Task: estimate the ML-r2SCAN with HSE06 band edges result for interstitial S in Sc2OS2 (P21/c) (in the growth that favours it most) (remark: further charges may be stable).
Answer: formation energy (E_F = E_g/2) 2.03 eV

Task: estimate the ML model of the study of a defect (r2SCAN, against HSE06's band edges) result for Cu_i in CSi (R3m, no. 160) (remark: further charges may be stable).
Answer: mid-gap defect formation energy in the most favourable chemical-potential limit 4.77 eV

Task: estimate the ML model of the study of a defect (r2SCAN+rVV10, against HSE06's band edges, with one trapped carrier's self-interaction removed) result for Mg_Li in AlHg2LiS4 (I-4, no. 82) (remark: further charges may be stable).
Answer: mid-gap defect formation energy in the most favourable chemical-potential limit -0.25 eV

Task: estimate the ML-r2SCAN with HSE06 band edges result for Cu on Sr's site in SrBi2Sb2O9 (Cmc21) (in the growth that favours it most) (remark: further charges may be stable).
Answer: formation energy (E_F = E_g/2) 1.15 eV

Q: What does an ML model of the study of a defect (r2SCAN, against HSE06's band edges) give for Y_Sn in Mg2P4SiSn (I-4, no. 82) (remark: further charges may be stable)?
A: The mid-gap defect formation energy in the most favourable chemical-potential limit is 2.14 eV.

Task: estimate the ML-r2SCAN with HSE06 band edges result for Al_Ti in O5TiY2 (Pnma, no. 62) (under the most favorable growth conditions for the defect) (remark: further charges may be stable).
Answer: formation energy (E_F = E_g/2) 0.04 eV

Task: estimate the ML-r2SCAN with HSE06 band edges result for Ni_S in CaS (Fm-3m, no. 225) (under the most favorable growth conditions for the defect) (remark: further charges may be stable).
Answer: formation energy (E_F = E_g/2) 2.05 eV

Task: estimate the ML-r2SCAN with HSE06 band edges result for Mn_Cu in CuInSTe (Cc, no. 9) (under the most favorable growth conditions for the defect) (remark: further charges may be stable).
Answer: formation energy (E_F = E_g/2) 0.23 eV

Task: estimate the ML-r2SCAN+rVV10 with HSE06 band edges result for P on S's site in AgGa2PS2 (I-4m2) (in the growth that favours it most) (remark: further charges may be stable).
Answer: formation energy (E_F = E_g/2) 0.67 eV

Q: What does an ML model of the study of a defect (r2SCAN+rVV10, against HSE06's band edges) give for H_i in Bi2GeS4 (R-3m, no. 166) (remark: further charges may be stable)?
A: The mid-gap defect formation energy in the most favourable chemical-potential limit is 0.70 eV.

Q: What does ML-r2SCAN with HSE06 band edges give for Sb on Se's site in NaCa2AlSe4 (Pmn21) (in the growth that favours it most) (remark: further charges may be stable)?
A: The formation energy (E_F = E_g/2) is 1.51 eV.

Task: estimate the ML-r2SCAN+rVV10 with HSE06 band edges result for Nb on Mg's site in Mg2CdZn2Te5 (I-4m2) (in the growth that favours it most) (remark: further charges may be stable).
Answer: formation energy (E_F = E_g/2) 1.91 eV

Q: What does ML-r2SCAN with HSE06 band edges give for v_Bi in Bi2InO12ScSr4 (P-1, no. 2) (under the most favorable growth conditions for the defect) (remark: further charges may be stable)?
A: The formation energy (E_F = E_g/2) is 5.87 eV.

Task: estimate the ML-r2SCAN with HSE06 band edges result for F_O in O19P6Sr4 (P-1, no. 2) (under the most favorable growth conditions for the defect) (remark: further charges may be stable).
Answer: formation energy (E_F = E_g/2) 0.92 eV

Task: estimate the ML model of the study of a defect (r2SCAN+rVV10, against HSE06's band edges) result for interstitial H in BeSiAs2 (I-42d) (remark: further charges may be stable).
Answer: mid-gap defect formation energy in the most favourable chemical-potential limit 2.15 eV

Task: estimate the ML-r2SCAN with HSE06 band edges result for interstitial O in Eu2InTaO6 (I4/m) (in the growth that favours it most) (remark: further charges may be stable).
Answer: formation energy (E_F = E_g/2) 0.88 eV